Estimates for ideal, clean interfaces

Q: What does ML-predicted r2SCAN+rVV10 give for the TaMoN(001) (P4/nmm)/AlGaN2(110) (Pmc21) [wurtzite (10-10)] interface (remark: this method failed a lab check: work of separation)?
A: The interfacial work of separation is 1.9 J m-2.

Task: estimate the ML-predicted r2SCAN+rVV10 result for I4/mmm NbPd3(112) on Fdd2 PtF4(100) (remark: this method failed a lab check: work of separation).
Answer: interfacial work of separation 2.78 J m-2